Surrogate-model predictions

crystal & method & remark & work of separation [J/m²] \\
\hline
cubic TiN(100) deposited on tetragonal NbAs(101) & ML-r²SCAN+rVV10 & - & 1.59 \\
Pb(111) in contact with N-terminated Ta2N(0001) & ML-r²SCAN+rVV10 & this method has passed no lab check, and failed one on pairs that react & 0.85 \\
R32 Ni3Se2(10-11) on P-6m2 MoP(10-11) & ML-r²SCAN+rVV10 & - & 2.37 \\
trigonal Li2CeP2(0001) deposited on rhombohedral LaAlO3(0001) & ML-r²SCAN+rVV10 & - & 0.86 \\
tetragonal CdSnAs2(100) deposited on monoclinic GaTe(20-1) & ML-r²SCAN+rVV10 & - & 0.19 \\
cubic Ir(110) deposited on cubic Pd(111) & ML-r²SCAN+rVV10 & - & 4.44 \\
cubic C(100) deposited on cubic CsPbBr3(110) & ML-r²SCAN+rVV10 & - & 0.65 \\
hexagonal LaCu2(0001) deposited on tetragonal CoSn2(100) & ML-r²SCAN+rVV10 & - & 2.13 \\
P63mc AlN(11-20) on P3121 GaPO4(10-10) & ML-r²SCAN+rVV10 & - & 1.43 \\
cubic ScSb(100) deposited on cubic KF(100) & ML-r²SCAN+rVV10 & this method failed a lab check: work of separation & 0.36 \\
TiSi2(010) [Fddd] deposited on cubic Fe(110) & ML-r²SCAN+rVV10 & - & 3.81 \\
HfO2(210) [Pca21] deposited on orthorhombic SrZnO2(100) & ML-r²SCAN+rVV10 & - & 1.41 \\
P-4m2 Si3Ge(112) [diamond structure (110)] on I41/a SrMoO4(001) & ML-r²SCAN+rVV10 & - & 0.82 \\
rhombohedral CdCN2(11-20) deposited on cubic ZnS(110) & ML-r²SCAN+rVV10 & - & 0.68 \\
Pm-3m BaNbO3(100) on P42/mnm TiO2(100) & ML-r²SCAN+rVV10 & this method failed a lab check: work of separation & 1.59 \\
tetragonal BaCu2O2(100) deposited on rhombohedral NaBiO3(0001) & ML-r²SCAN+rVV10 & - & 1.24 \\
Pd(111) on YPO4(100) (zircon structure) & ML-r²SCAN+rVV10 & this method failed a lab check: a work of adhesion's change between two substrates & 0.84 \\
TiSi2(010) [Cmcm] deposited on tetragonal Sr2ZnN2(110) & ML-r²SCAN+rVV10 & this method failed a lab check: work of separation & 2.49 \\
cubic Co2MnSn(111) deposited on hexagonal CuI(0001)B & ML-r²SCAN+rVV10 & this method failed a lab check: work of separation & 1.62 \\
monoclinic Zn2V2O7(110) deposited on cubic LiCl(100) & ML-r²SCAN+rVV10 & - & 0.3 \\
cubic YMg(100) deposited on cubic YIr2(100) & ML-r²SCAN+rVV10 & - & 3.87 \\
orthorhombic LaRh(010) deposited on trigonal NiTe2(0001) & ML-r²SCAN+rVV10 & - & 1.43 \\
P4/mmm TaRu(110) on P63/mmc Cr2AlC(0001) & ML-r²SCAN+rVV10 & - & 5.38 \\
cubic Co(100) deposited on cubic Li(110) & ML-r²SCAN+rVV10 & - & 2.14 \\
hexagonal LaZn5(11-21) deposited on cubic ThGe(100) & ML-r²SCAN+rVV10 & - & 1.85 \\
C2/m Pt3Si(11-1) on Pm-3m SrTiO3(100) & ML-r²SCAN+rVV10 & this method failed a lab check: work of separation & 1.47 \\
tetragonal MnIr(112) deposited on cubic TbNiSb(110) & ML-r²SCAN+rVV10 & this method failed a lab check: work of separation & 3.1 \\
orthorhombic Pd3S(111) deposited on cubic Cu(100) & ML-r²SCAN+rVV10 & - & 3.34 \\
rhombohedral Ni3Se2(11-20) deposited on tetragonal Mo2N(001) & ML-r²SCAN+rVV10 & - & 3.23 \\
Cmcm LaRh(001) on Im-3m Fe(111) & ML-r²SCAN+rVV10 & - & 2.83 \\
orthorhombic PdGe(011) deposited on orthorhombic PtSi(011) & ML-r²SCAN+rVV10 & - & 2.73 \\
Pm-3m VIr3(111) on R-3 In6WO12(0001) & ML-r²SCAN+rVV10 & this method failed a lab check: work of separation & 1.73 \\